- non-crystalline SiO2-TiO2-MgO (35 mol% TiO2 and 24 mol% MgO, balance SiO2): ML-r2SCAN+rVV10 (remark: a learned potential made the glass) density 3.0 g/cc
- non-crystalline Ga0.44Zn0.37In0.19O1.315: ML-r2SCAN+rVV10 (remark: a learned potential made the glass) density 5.7 g/cc
- non-crystalline Ta2O5-Al2O3 (31 mol% Al2O3, balance Ta2O5): ML-r2SCAN+rVV10 (remark: a learned potential made the glass) density 6.6 g/cc
- non-crystalline Y2O3-ZrO2-HfO2-Al2O3 (27.1 mol% HfO2, 25.2 mol% Y2O3 and 3.9 mol% Al2O3, balance ZrO2): ML-r2SCAN+rVV10 (remark: a learned potential made the glass) density 6.1 g/cc
- amorphous Al88Lu9Si3 oxide: ML-r2SCAN+rVV10 (remark: a learned potential made the glass) density 3.8 g/cc
- non-crystalline Ge58In20Sb14Se8: ML-r2SCAN+rVV10 (remark: a learned potential made the glass) density 5.8 g/cc
- non-crystalline Ta2O5-TiO2-GeO2-ZrO2 (35.1 mol% TiO2, 16.2 mol% GeO2 and 13.5 mol% ZrO2, balance Ta2O5): ML-r2SCAN+rVV10 (remark: a learned potential made the glass) density 6.2 g/cc
- non-crystalline Si0.89Y0.11O1.75N0.13: ML-r2SCAN+rVV10 (remark: a learned potential made the glass) density 2.6 g/cc
- non-crystalline TiO2-La2O3-HfO2 (17.6 mol% La2O3 and 8.2 mol% HfO2, balance TiO2): ML-r2SCAN+rVV10 (remark: a learned potential made the glass) density 5.2 g/cc
- amorphous Fe77B18Ba5: ML-DFT (r2SCAN) (remark: a learned potential made the glass) density 6.9 g/cc
- amorphous Zr39Al39Hf22 oxynitride with 50% N: ML-r2SCAN+rVV10 (remark: a learned potential made the glass) density 5.9 g/cc
- non-crystalline Y2O3-HfO2-MgO (29.9 mol% Y2O3 and 24.7 mol% MgO, balance HfO2): ML-r2SCAN+rVV10 (remark: a learned potential made the glass) density 6.6 g/cc